Estimated by a model fitted to DFT

CuAu₃(111) (Pm3̄m) on TaTe₂(201̄) (C2/m)
functional: estimated r²SCAN+rVV10
work of separation: 0.85 J/m^2

Bi₂TeO₆(010) (Cmce) on Cu₃VS₄(100) (P4̄3m)
functional: estimated r²SCAN+rVV10
work of separation: 0.79 J/m^2

MnPd(001) (P4/mmm) on Zr₂InN(0001) (P6₃/mmc)
functional: estimated r²SCAN+rVV10
work of separation: 3.72 J/m^2

Ca(100) (Fm3̄m) on TmAu(100) (Pm3̄m)
functional: estimated r²SCAN+rVV10
work of separation: 2.08 J/m^2